# Properties predicted by machine learning for possibly hypothetical materials

Calculations on ZrO$_{2}$ with a crystalline Ti$_{3}$YC$_{4}$ metal gate with ML-DFT (r2SCAN) (remark: a learned potential made the glass) yield a unrelaxed work of separation of 4.06 J/m².